Estimates for ideal, clean interfaces

ML-r2SCAN+rVV10 gives Pm-3m ScAl3(100) on Fd-3m LaRu2(100) a work of separation W_sep of 3.6 J/m^2.